Learned estimates of DFT results for materials that may not exist (not first-principles results).

ML-r2SCAN meta-GGA gives a Fe5Mn24(110) slab in Fmm2 a workfunction of 4.1 eV.

ML-r2SCAN meta-GGA predicts that an A15 CoV3(211) slab has a workfunction of 4.1 eV.